A fitted model's guesses for possibly hypothetical materials.

[ML-DFT-HSE06] PbNaCrS₃ (Cmcm): estimated electronic band gap = 1.51 eV
[ML-DFT-r2SCAN] YGa on diamond(110): interfacial energy per unit area (γ_int) = 3.58 J/m²
[ML-r2SCAN+rVV10 with HSE06 band edges] KAgZn₂As₂Se₆ (I222), selenium vacancy defect, under the most favorable growth conditions for the defect (remark: further charges may be stable): formation energy for EF in the middle of the band gap = 1.62 eV
[ML-r2SCAN with HSE06's shift] non-crystalline silicon lanthanum phosphorus oxynitride (Si₀.₇₅La₀.₁₅P₀.₁O₀.₇₉N₀.₇₉) (remark: a learned potential made the glass; this method failed a lab check): estimated E_Tauc = 4.86 eV
[ML-DFT-r2SCAN] NbAl(001) slab (P4/nmm): vacuum work function = 3.96 eV
[ML-DFT-r2SCAN] Sc4NbNi5 (P4/mmm): compression modulus = 128 GPa
[ML-DFT-r2SCAN] germanium (111) with a pentatungsten trisilicide overlayer: interfacial energy per unit area (γ_int) = 1.44 J/m²
[ML-DFT-r2SCAN] RaAu₂Se₂(101) slab (I4₁/amd): surface energy γ = 0.40 J/m²
[ML-DFT-r2SCAN] Na7Ho7Al7Co2O27 (P-1): average linear thermal expansion coefficient at 300 K = 9.7 ×10⁻⁶ K⁻¹
[an ML model of the study of adsorption in HSE06+D4 (starting from r2SCAN+rVV10's structures)] NbVB₄(101̄1) slab (P6/mmm): energy change on hydrogen adsorption using the HSE06 hybrid functional with Grimme's D4 dispersion = -0.72 eV
[ML-DFT-HSE06] Ba₃As₁₄ (P2₁/c), tellurium incorporated on the arsenic sublattice (remark: further charges may be stable): (1+/0) donor level above the valence band = 1.23 eV
[ML-r2SCAN with HSE06 band edges] Mg₂SiS₄ (Pnma), phosphorus incorporated on the sulfur sublattice (remark: further charges may be stable): (0/1-) acceptor level above the valence band = 1.71 eV